Estimates, from a fitted model

For each compound: ML-estimated effective electron mass [m₀]; ML-estimated band gap [electron volts]; ML-estimated bulk modulus [GPa]
Cd1.45Zr0.027Sn0.423In1.1O4 = 0.202, 3.0, 160
GdHfTaO6 = 1.78, 4.6, 170
PbBa4Se5 = 0.362, 2.1, 41
Ag3SbSe3 = 0.376, 1.6, 26
As2Be = 0.464, 1.2, 71
In3BAs4 = 0.0398, 0.55, 74
half-Heusler LiCdSb = 0.079, 0.63, 42
K6Gd2Mn3Ag2S10 = 1.89, 2.2, 36
TlO = 0.56, 1.4, 59
PbCo2Se4 = 1.17, 0.24, 62
Mn2Zn3InSbO8 = 0.430, 2.5, 120
Be3As2 = 0.379, 1.3, 80
SnC = 0.186, 1.6, 140
GeCl2.4Br1.6 = 0.85, 4.7, 7.9
As3N5 = 0.55, 2.6, 55
Cd1.45In1.1Sn0.414Si0.036O4 = 0.204, 2.9, 160
NiSb0.2Sc1.8S4 = 1.63, 1.2, 73
Al0.96In0.04N = 0.360, 5.5, 200
InTbZn2O5 = 0.302, 3.3, 150
Pb0.91Sn0.09Se = 0.0477, 0.12, 52
Ba3As2 = 0.423, 0.9, 34
Si3N2 = 0.57, 2.3, 130
K2SiN2 = 0.448, 3.4, 56
P63/mmc AlO5SmZn2 = 0.407, 4.2, 150